Task: estimate the ML-r²SCAN+rVV10 result for AuAlS₂ (Pccm, #49).
Answer: longitudinal sound speed 3.2 km/s

Q: What does ML-r²SCAN give for Be2SnAl2 (C2/m)?
A: The longitudinal sound speed is 5.5 km/s.

Task: estimate the ML-r²SCAN result for Cr₂Pt₅Ir (Amm2, #38).
Answer: longitudinal sound speed 4.5 km/s

Task: estimate the ML-r²SCAN result for Ti₂Al₄Si₃B₁₂ (P4/mmm, #123).
Answer: longitudinal sound speed 9.9 km/s

Q: What does ML-r²SCAN give for Sr3GaAl (Pmmn)?
A: The longitudinal sound speed is 3.5 km/s.

Task: estimate the ML-r²SCAN result for Nb₂SiC (P6₃/mmc, #194).
Answer: longitudinal sound speed 7.4 km/s

Q: What does ML-r²SCAN give for BeAs2O6 (P63/mcm)?
A: The longitudinal sound speed is 8.3 km/s.

Task: estimate the ML-r²SCAN+U+rVV10 result for MgPb2F12 (P-1).
Answer: longitudinal sound speed 3.0 km/s